Estimates for ideal, clean interfaces

monoclinic Bi2In4S9(001) with a cubic Co2MnSi(110) overlayer by ML-estimated r2SCAN+rVV10 (remark: this method failed a lab check: work of separation) -> ideal work of separation 1.75 J/m2
Cmc21 Zn2PN3(100) on Pnma LaFeO3(110) by ML-estimated r2SCAN+rVV10 -> ideal work of separation 1.54 J/m2
cubic HfC(100) with a tetragonal Zr2Si(001) overlayer by ML-estimated r2SCAN+rVV10 -> ideal work of separation 3.41 J/m2
CrB-type NiB(110) with a C49 ZrSi2(010) overlayer by ML-estimated r2SCAN+rVV10 -> ideal work of separation 3.57 J/m2
tetragonal CuInS2(110) with a tetragonal NbTe4(110) overlayer by ML-estimated r2SCAN+rVV10 (remark: this method failed a lab check: work of separation) -> ideal work of separation 0.41 J/m2
cubic Xe(100) with a cubic TiW(100) [bcc (100)] overlayer by ML-estimated r2SCAN+rVV10 (remark: this method failed a lab check: work of separation) -> ideal work of separation 0.27 J/m2
grossite CaAl4O7(110) with an orthorhombic antiperovskite Ba3GeO(010) overlayer by ML-estimated r2SCAN+rVV10 -> ideal work of separation 1.89 J/m2
cubic V3Ge(100) with a hexagonal BaAg5(11-21) overlayer by ML-estimated r2SCAN+rVV10 -> ideal work of separation 2.1 J/m2
tetragonal Zr3GeO8(001) with a cubic TmAu(110) overlayer by ML-estimated r2SCAN+rVV10 (remark: this method failed a lab check: work of separation) -> ideal work of separation 2.41 J/m2
B2 TbZn(111) with a tetragonal ZrH2(101) overlayer by ML-estimated r2SCAN+rVV10 -> ideal work of separation 2.06 J/m2
cubic InP(110) with a rhombohedral MoS2(0001) overlayer by ML-estimated r2SCAN+rVV10 -> ideal work of separation 0.26 J/m2
hexagonal Pt2Si3(0001) with an antifluorite Ir2P(111) overlayer by ML-estimated r2SCAN+rVV10 -> ideal work of separation 3.98 J/m2
P-3m1 HfTe2(0001) on Pnma SrCaGe(001) by ML-estimated r2SCAN+rVV10 (remark: this method failed a lab check: work of separation) -> ideal work of separation 0.78 J/m2
I4/mmm TaNi2(110) on Fm-3m Al(110) by ML-estimated r2SCAN+rVV10 -> ideal work of separation 3.77 J/m2
hexagonal NdGa2(0001) with a hexagonal LaZn5(0001) overlayer by ML-estimated r2SCAN+rVV10 -> ideal work of separation 2.54 J/m2
cubic RbF(100) with a hexagonal Zr(10-10) overlayer by ML-estimated r2SCAN+rVV10 (remark: this method failed a lab check: work of separation) -> ideal work of separation 0.95 J/m2
B2 TbZn(100) with a tetragonal ZrSiS(001) overlayer by ML-estimated r2SCAN+rVV10 -> ideal work of separation 2.36 J/m2
P6/mmm TaB2(10-11) on P6/mmm VB2(10-12) by ML-estimated r2SCAN+rVV10 -> ideal work of separation 3.49 J/m2
hexagonal Sr(10-11) with a cubic FeCo(110) overlayer by ML-estimated r2SCAN+rVV10 -> ideal work of separation 2.24 J/m2
Fm-3m Ag(100) on Fm-3m Cu(111) by ML-estimated r2SCAN+rVV10 -> ideal work of separation 2.58 J/m2
α-GaGeTe(0001) with a cubic BeSe(111)A overlayer by ML-estimated r2SCAN+rVV10 -> ideal work of separation 0.28 J/m2
monoclinic Ni3Sn4(100) with a cubic AcH2(111) overlayer by ML-estimated r2SCAN+rVV10 -> ideal work of separation 1.97 J/m2
tetragonal BaNb4O6(001) with an orthorhombic PtSi(100) overlayer by ML-estimated r2SCAN+rVV10 -> ideal work of separation 1.72 J/m2
orthorhombic Sn2S3(001) with an orthorhombic PtSi(100) overlayer by ML-estimated r2SCAN+rVV10 (remark: this method failed a lab check: work of separation) -> ideal work of separation 0.95 J/m2
Ce(001) on top of LiTaO3(10−10) (lithium niobate structure) by ML-estimated r2SCAN+rVV10 (remark: this method failed a lab check: a work of adhesion's change between two substrates) -> ideal work of separation 1.79 J/m2
Cu(001) on top of LaOBr(001) (matlockite structure) by ML-estimated r2SCAN+rVV10 (remark: this method failed a lab check: a work of adhesion's change between two substrates) -> ideal work of separation 0.45 J/m2
orthorhombic Ni2Si(101) with a tetragonal Nb5Se4(110) overlayer by ML-estimated r2SCAN+rVV10 -> ideal work of separation 1.93 J/m2
CsCl-type TiTc(100) with a body-centered cubic Na(110) overlayer by ML-estimated r2SCAN+rVV10 -> ideal work of separation 1.4 J/m2
ε-ZnO2H2(001) with a CsCl-type ErMg(111) overlayer by ML-estimated r2SCAN+rVV10 (remark: this method failed a lab check: work of separation) -> ideal work of separation 2.46 J/m2
tetragonal KAgO(101) with a tetragonal MnPd(101) overlayer by ML-estimated r2SCAN+rVV10 (remark: this method failed a lab check: work of separation) -> ideal work of separation 1.15 J/m2
tetragonal Sr4As2O(001) with a tetragonal BaNb4O6(001) overlayer by ML-estimated r2SCAN+rVV10 (remark: this method failed a lab check: work of separation) -> ideal work of separation 1.63 J/m2
rhombohedral BaSiF6(10-10) with a tetragonal Zr3GeO8(001) overlayer by ML-estimated r2SCAN+rVV10 -> ideal work of separation 0.53 J/m2